ML-r²SCAN predicts that tetragonal RbSb4F13 in I-4 has a max. longitudinal piezo coefficient d of 16.3 pC/N.
ML-r²SCAN predicts that LiVO3 in I41md has a max. longitudinal piezo coefficient d of 9.3 pC/N.
ML-r²SCAN gives tetragonal ordered ZnSn0.5Si0.5F2 in I-4 a max. longitudinal piezo coefficient d of 17.2 pC/N.
ML-r²SCAN and HSE06 predicts that monoclinic Ni7CuPt2O12 in C2 has a max. longitudinal piezo coefficient d of 0.9 pC/N.
ML-r²SCAN gives tetragonal Mg2InCuTeAsS5 in I-42m a max. longitudinal piezo coefficient d of 7.9 pC/N.
ML-r²SCAN+rVV10 and r²SCAN gives CdGa4Sb4S in R3m a max. longitudinal piezo coefficient d of 2.1 pC/N.
ML-r²SCAN+rVV10 and r²SCAN gives orthorhombic SrAg2HfSe4 in I222 a max. longitudinal piezo coefficient d of 15.8 pC/N.
ML-r²SCAN+U and HSE06 gives FeVTiO6 in P42nm a max. longitudinal piezo coefficient d of 8.5 pC/N.